Surrogate-model predictions

polar orthorhombic HfO2 (Pca21), I(O)-F(O) pair
functional: estimated HSE06
binding energy ((F(O)-I(O))^{6+} from F(O)^{1+} + I(O)^{5+}, energy cost of separating the pair): -0.54 eV